Estimated by a model fitted to DFT

| Crystal | Theory | Remark | Work of separation (WoS) [J/m2] |
|---|---|---|---|
| fcc Pt(100) grown on tetragonal MoO₂(100) | ML-estimated r²SCAN+rVV10 | - | 1.9 |
| P63/mmc CuS(0001) on R-3c CaCO3(0001) | ML-estimated r²SCAN+rVV10 | this method failed a lab check: work of separation | 0.6 |